None of the values below was calculated or measured; each is a machine-learned estimate of what the named method would yield. Some random noise has been added.

Using ML-estimated r2SCAN+rVV10, we find that the interfacial work of separation (both surfaces relaxed, impurity retained by the one that binds it more strongly) for an overlayer of Pd(111) on TiN(110) (rock salt structure) with 0.23 ML of Cr at the buried interface (remark: this method has passed no lab check, and failed one on pairs that react) is 3.96 J/m².
The table lists the ML-estimated r2SCAN relaxed work of separation for a film of Ni(001) on TiN(001) (rock salt structure) with an amount of O equivalent to 1/2 ML at the interface (remark: not checked against measurements) as 1.9 J/m2.
Note that the ML-estimated r2SCAN relaxed separation energy per unit area for Ir(001) on IrO2(101) (rutile structure) with an amount of C equivalent to 0.85 ML where the two meet (remark: not checked against measurements) is about 2.4 J/m².
In ML-estimated r2SCAN+rVV10, the relaxed work of adhesion associated with the Pb(001)/TaN(110) (rock salt structure) boundary decorated with H at an areal density of 4.6 nm^-2 (remark: this method has passed no lab check, and failed one on pairs that react) is 1.08 J/m².
Applied to Cr(110) deposited over a sheet density of 5.9e14 N atoms per cm² on rock salt-type TaC(110) (remark: not checked against measurements), ML-estimated r2SCAN gives the interfacial work of separation (both surfaces relaxed, impurity retained by the one that binds it more strongly) as 3.53 J/m2.
For a film of Tl(0001) on MoB2(01-12) (rhombohedral MoB2 structure) with F at 13.9 atoms per nm² at the interface (remark: not checked against measurements), the interfacial work of separation (both surfaces relaxed, impurity retained by the one that binds it more strongly) at the ML-estimated r2SCAN level of theory is 0.66 J/m2.
For reference, the ML-estimated r2SCAN work of adhesion (energy per area to part the interface into relaxed surfaces, leaving the impurity where the energy is lower) for the Sn(100)/Fe2P-type Pd2Si(10-11) boundary decorated with 7.0e14 Cl atoms per square centimetre (remark: not checked against measurements) is about 0.3 J/m2.
The ML-estimated r2SCAN value of the relaxed separation work (lower of the values for leaving the impurity on the film or on the substrate) for Co(0001) on tetragonal zirconia-type ZrO2(001) with C at 11.6 atoms per nm² between them (remark: not checked against measurements) is 0.5 J/m2.
With the ML-estimated r2SCAN functional, the relaxed work of separation for TaN(001) (rock salt structure) coated with Mo(110), with C at 3/4 monolayer coverage at the boundary (remark: not checked against measurements) works out to 2.77 J/m2.
The ML-estimated r2SCAN+rVV10 data give the separation energy per unit area (after relaxation, impurity kept on the side that minimizes the energy) for CrB-type TaB(111) coated with La(111), with N at 9.8 atoms per nm² at the boundary (remark: this method has passed no lab check, and failed one on pairs that react) as about 2.48 J/m².
Result for the Bi(0001)/La2O3(0001) (A-type sesquioxide structure) junction incorporating Cr at 2.14 monolayer coverage (remark: this method failed a lab check: a work of adhesion's change between two substrates), ML-estimated r2SCAN+rVV10 level, interfacial work of separation (both surfaces relaxed, impurity retained by the one that binds it more strongly): 0.9 J/m2.
Result for tetragonal zirconia-type HfO2(001) covered first with C at 0.42 monolayer coverage and then with Ru(0001) (remark: not checked against measurements), ML-estimated r2SCAN level, relaxed adhesion energy (work per area to split the interface, minimized over which surface keeps the impurity): about 0.8 J/m2.
